Calculated results with some random noise added

| compound | space group | case | method | remark | result |
|---|---|---|---|---|---|
| ferroelectric orthorhombic HfO2 | - | Al_{Hf}–Mg_{Hf} | approximate DFT-HSE06 | the host may rearrange around Al_Hf–Mg_Hf(-1); the host may rearrange around Mg_Hf(0) | binding energy (positive if they attract) (Al_Hf(-1) + Mg_Hf(0) → Al_Hf–Mg_Hf(-1)) 1 eV |
| α-Al2O3 | R-3c | Ca on Al's site next to Y on Al's site | approximate DFT-HSE06 | - | transition level below conduction band (0/-1) 6.85 eV |
| GaN | - | C_{N}–Ca_{Ga} | approximate DFT-HSE06 | - | binding energy (positive if they attract) (C_N(+1) + Ca_Ga(+1) → C_N–Ca_Ga(+2)) 2.34 eV |
| ordered Hf0.5Zr0.5O2 | #7 | Ga_{Hf}–Ti_{Hf}, an ordered alloy | approximate DFT-HSE06 | - | binding energy (positive if they attract) (Ga_Hf(-1) + Ti_Hf(-1) → Ga_Hf–Ti_Hf(-2)) -0.33 eV |